ML estimates for materials that may not exist (not simulated directly)

According to ML-r²SCAN+rVV10, FeB-type TiSi (210) with a RuAl (110) overlayer (remark: this method failed a lab check) has an ideal work of separation (W_sep) of 3.83 J m⁻².
At the ML-DFT-r2SCAN level, the (102) surface of La3CoGe2 (Pnma) shows an E_vac − EF of 2.80 eV.
According to ML-r²SCAN+rVV10, Al11As14In3TeZn (Cmc21, orthorhombic) has an estimated energy band gap of 1.70 eV.
According to ML-HSE06+SOC, the GaAs1−xSbx (x = 0.5)/InxAl1−xP (x = 0.75) heterojunction, pseudomorphic on GaAs(001) (remark: this method failed a lab check) has a valence band offset Ev(GaAs0.5Sb0.5) − Ev(In0.75Al0.25P) of 1.14 eV.
According to ML-r²SCAN+rVV10, Cl14I2Pa3Y3 (Pmn21, orthorhombic) has an electron band mass of 8.6 m₀.
According to ML-DFT-HSE06, O9Rh4Y2 (C2/m, monoclinic) has an estimated energy band gap of 2.60 eV.
According to ML-DFT-r2SCAN, YTbO3 (C2) has an αV/3 at 300 K of 6.4 ×10⁻⁶ K⁻¹.
According to ML-DFT-r2SCAN, In2O4Tl(1 1 1) (Fd-3m, cubic) has an E_vac − EF of 4.61 eV.
According to an ML model of a dielectric-dependent hybrid+SOC, the KTaxSb1−xO3 (x = 0.75)/BaSnO3 heterojunction, pseudomorphic on BaTiO3(001) (remark: this method failed a lab check) has a conduction band offset Ec(BaSnO3) − Ec(KTa0.75Sb0.25O3) of -0.66 eV.
At the ML-DFT-r2SCAN level, the Sr–Li antisite pair in LiO6OsSr3 (R-3c, rhombohedral) (charge: 0) shows a ΔE for site exchange of a nearby atom pair of 1.80 eV.
At the ML-DFT-r2SCAN level, a dilute Ti impurity in Ir (Fm-3m, cubic) shows a solution enthalpy referenced to the pure solute element of -2.86 eV.
According to ML-r²SCAN+U+rVV10, Ba2Cu3O8Zn3(1 3 0) (Cmmm, orthorhombic) has a surface energy σ of 1.04 J m⁻².
According to ML-r²SCAN+rVV10, amorphous Bi56H44 (1.839 g/cc) (remark: a learned potential made the glass) has a ΔEf of 0.05 eV per atom.
According to ML-DFT-r2SCAN, V2Ga5 on AlGaAs2(110) has a specific interfacial energy of 1.14 J m⁻².
According to ML-DFT-r2SCAN, CoHf5Ru4 (P4/mmm, tetragonal) has a bare plasma frequency ωpl of 3.55 eV.
At the ML-r²SCAN+rVV10 level, Ga6S7(1 0 3) (P21/m, monoclinic) shows a surface energy σ of 0.39 J m⁻².